{"compound": "beta-AgCuPO₄", "method": "ML-r²SCAN, quasi-harmonic to first order", "mean linear thermal expansion coefficient at 300 K from r2SCAN [ppm/°C]": 12}
{"compound": "La₈Al₃In₉Au₄", "space_group": "Cmmm", "method": "ML-r²SCAN, quasi-harmonic to first order", "mean linear thermal expansion coefficient at 300 K from r2SCAN [ppm/°C]": 14}
{"compound": "BaAg₂Te₂", "space_group": "Pnma", "method": "ML-r2SCAN meta-GGA", "mean linear CTE at 300 K [ppm/°C]": 19}
{"compound": "UTcZr₂", "space_group": "Pnma", "method": "ML-r²SCAN, quasi-harmonic to first order", "mean linear thermal expansion coefficient at 300 K from r2SCAN [ppm/°C]": 7}
{"compound": "MgTa₂BeRe₂W₂", "space_group": "P3m1", "method": "ML-r2SCAN meta-GGA", "mean linear CTE at 300 K [ppm/°C]": 6}
{"compound": "YbPtGe", "space_group": "Pnma", "method": "ML-r2SCAN meta-GGA", "mean linear CTE at 300 K [ppm/°C]": 12}
{"compound": "ZnMnGe", "space_group": "P6̄2m", "method": "ML-r²SCAN, quasi-harmonic to first order", "mean linear thermal expansion coefficient at 300 K from r2SCAN [ppm/°C]": 21}
{"compound": "Ag₃TaS₄", "space_group": "Pmn2₁", "method": "ML-r2SCAN meta-GGA", "mean linear CTE at 300 K [ppm/°C]": 8}
{"compound": "LiMn₁₃Ge₂N₆", "space_group": "P6/mmm", "method": "ML-r²SCAN+rVV10, quasi-harmonic to first order", "mean linear thermal expansion coefficient at 300 K from r2SCAN [ppm/°C]": 13}
{"compound": "LiPd₂Ga", "space_group": "P6₃/mmc", "method": "ML-r2SCAN meta-GGA", "mean linear CTE at 300 K [ppm/°C]": 18}
{"compound": "SiAs3", "space_group": "R-3m", "method": "ML-r²SCAN+rVV10, quasi-harmonic to first order", "mean linear thermal expansion coefficient at 300 K from r2SCAN [ppm/°C]": 10}
{"compound": "SrLa2O4", "space_group": "Pnma", "method": "ML-r²SCAN, quasi-harmonic to first order", "mean linear thermal expansion coefficient at 300 K from r2SCAN [ppm/°C]": 13}